Machine-learning estimates, not calculations

wurtzite gallium(III) nitride (space group P6$_3$mc), Si$_\text{N}$–Cl$_\text{i}$ center; ML-estimated HSE06 (remark: shallow levels aren't counted); donor level (0/+1) above E$_v$ 1.09 eV
zinc-blende GaP (space group F-43m), N on P's site next to interstitial Fe; ML-HSE06 (remark: shallow levels aren't counted); donor level (0/+1) above E$_v$ 1.09 eV
alpha-quartz silicon dioxide, Br$_\text{O}$–F$_\text{i}$ center; ML-estimated HSE06 (remark: shallow levels aren't counted); donor level (0/+1) above E$_v$ 0.67 eV
bixbyite In2O3 (space group Ia-3), Cl on O's site next to interstitial O; ML-predicted HSE06 (remark: shallow levels aren't counted); transition level (−1/+1) above E$_v$ 1.83 eV